Q: What does ML-r2SCAN+rVV10 give for the bismuth dioxide (100) [C2/c]/gallium germanium telluride (0001) [R-3m] interface (remark: this method failed a lab check)?
A: The work of separation is 0.26 J/m2.

Q: What does ML-HSE06 hybrid DFT give for amorphous Se-Si-Te (15 at.% Si and 6 at.% Te, balance Se) (remark: a learned potential made the glass)?
A: The predicted band gap excluding tail states is 2.25 eV.

Task: estimate the ML-r2SCAN meta-GGA result for rhombohedral NiPd5Se8 (No. 166).
Answer: bulk modulus K 85 GPa

Q: What does ML-r2SCAN meta-GGA give for trigonal RbNbB2O6 (No. 143)?
A: The CBM effective mass is 2.21 mₑ.

Task: estimate the ML-r2SCAN meta-GGA result for amorphous Ni66N31Ti3 (remark: a learned potential made the glass).
Answer: formation energy 0.11 eV atom⁻¹

Q: What does ML-r2SCAN+rVV10 give for amorphous Se-Te-S-Ga (32 at.% Te, 20 at.% S and 15 at.% Ga, balance Se) (remark: a learned potential made the glass)?
A: The Young's modulus E is 21.3 GPa.

Task: estimate the ML-HSE06 hybrid DFT result for trigonal Fe2Sb2RhAuO12 (No. 156).
Answer: predicted VBM–CBM gap 0.97 eV

Q: What does ML-r2SCAN meta-GGA give for amorphous Hf21.3Al17.4O46.6N14.7 (remark: a learned potential made the glass)?
A: The static relative permittivity is 16.3.